A fitted model's guesses (not calculations):

1. ReRb$_{2}$K$_{3}$O$_{6}$ [No. 12]: ML-r2SCAN + SOC valence spin splitting coefficient α 0.000 eV Å
2. Cs$_{3}$AsO$_{3}$Se [No. 13]: ML-r2SCAN + SOC valence spin splitting coefficient α 0.000 eV Å
3. C$_{8}$H$_{26}$O$_{4}$Pt$_{2}$ [No. 2]: ML-r2SCAN + SOC valence spin splitting coefficient α 0.000 eV Å
4. MgBiLiO$_{4}$ [No. 74]: ML-r2SCAN + SOC valence spin splitting coefficient α 0.000 eV Å
5. C6H8BrNbO [P21/c]: ML-r2SCAN + SOC valence spin splitting coefficient α 0.000 eV Å
6. AgNiZnSiTe4 [I-4]: ML-r2SCAN + SOC valence spin splitting coefficient α 0.243 eV Å
7. Sn$_{2}$Mg$_{2}$AsP$_{3}$ [No. 5]: ML-r2SCAN + SOC valence spin splitting coefficient α 0.139 eV Å
8. HfLi$_{2}$SrF$_{8}$ [No. 47]: ML-r2SCAN + SOC valence spin splitting coefficient α 0.000 eV Å
9. C$_{6}$H$_{16}$LuN$_{14}$O$_{10}$ [No. 2]: ML-r2SCAN + SOC valence spin splitting coefficient α 0.000 eV Å
10. RbKGa2Cl8 [R-3]: ML-r2SCAN + SOC valence spin splitting coefficient α 0.000 eV Å
11. ZnMg$_{2}$Te$_{3}$ [No. 9]: ML-r2SCAN + SOC valence spin splitting coefficient α 0.090 eV Å
12. VBa$_{3}$H$_{8}$N$_{3}$O$_{5}$ [No. 14]: ML-r2SCAN + SOC valence spin splitting coefficient α 0.000 eV Å
13. C12H11ClO6 [P-1]: ML-r2SCAN + SOC valence spin splitting coefficient α 0.000 eV Å
14. In$_{2}$CaSr$_{2}$P$_{4}$ [No. 12]: ML-r2SCAN + SOC valence spin splitting coefficient α 0.000 eV Å
15. TaTb$_{3}$O$_{7}$ [No. 20]: ML-r2SCAN + SOC valence spin splitting coefficient α 0.080 eV Å
16. NaSbF$_{6}$ [No. 225]: ML-r2SCAN + SOC valence spin splitting coefficient α 0.000 eV Å
17. PaTe$_{2}$I [No. 59]: ML-r2SCAN + SOC valence spin splitting coefficient α 0.000 eV Å
18. RbNaHfO3 [F-43m]: ML-r2SCAN + SOC valence spin splitting coefficient α 0.047 eV Å
19. CsSn2(AsO4)3 [R-3c]: ML-r2SCAN + SOC valence spin splitting coefficient α 0.000 eV Å
20. MoBi$_{2}$O$_{6}$ [No. 41]: ML-r2SCAN + SOC valence spin splitting coefficient α 0.108 eV Å
21. monoclinic zinc metaborate [C2/c]: ML-r2SCAN + SOC valence spin splitting coefficient α 0.000 eV Å
22. LaNaGeO$_{4}$ [No. 62]: ML-r2SCAN + SOC valence spin splitting coefficient α 0.000 eV Å
23. CaLa5H17 [P1]: ML-r2SCAN + SOC valence spin splitting coefficient α 0.085 eV Å
24. Li$_{2}$Nb$_{2}$P$_{6}$O$_{21}$ [No. 176]: ML-r2SCAN + SOC valence spin splitting coefficient α 0.000 eV Å